# Properties predicted by machine learning for materials that may not exist

When MnBi₆Sb₂ in P6̄2m is calculated with ML-r²SCAN, the interband part of Im ε(ω) at a photon energy of 5 eV is 4.4. We ran ML-r²SCAN on La₃Au₂NiY₃ in I4₁/amd and found that its interband part of Im ε(ω) at a photon energy of 5 eV is 5.9. When Ni₂RhSr₄ in R3̄m is calculated with ML-r²SCAN, the interband part of Im ε(ω) at a photon energy of 5 eV is 2.5. We ran ML-r²SCAN on InScPtMg in F4̄3m and found that its interband part of Im ε(ω) at a photon energy of 5 eV is 10. When ZnPd₃Ca₈ in Cmmm is calculated with ML-r²SCAN, the interband part of Im ε(ω) at a photon energy of 5 eV is 3.4. When NiLa₂Ge₄ in Amm2 is calculated with ML-r²SCAN, the interband part of Im ε(ω) at a photon energy of 5 eV is 10. We ran ML-r²SCAN on Ti₂HfNaN₄ in R3̄m and found that its interband part of Im ε(ω) at a photon energy of 5 eV is 5.3. When Tc4Os3Al in Pmma is calculated with ML-r²SCAN, the interband part of Im ε(ω) at a photon energy of 5 eV is 14.